At the ML-DFT (r2SCAN) level, a (10-14)-oriented rhombohedral Pr2NiZn16 surface in R3m shows a surface energy of 1.25 J/m2. At the ML-r²SCAN with HSE06 band edges level, a substitutional sulfur impurity at the nitrogen site (S_N) in monoclinic Mg2TaN3 in C2/m (remark: further charges may be stable) shows a transition level above valence band (+1/0) of 2.11 eV. According to ML-DD-RSH-CAM, Rh on Mg's site in Mg4Nb2O9 in P-3c1 (remark: further charges may be stable) has a transition level above valence band (0/-1) of 5.80 eV. At the ML-r²SCAN+rVV10 with HSE06 band edges level, α-cristobalite-type SiO2(101) covered by Ru(0001) shows an electron barrier of 3.66 eV.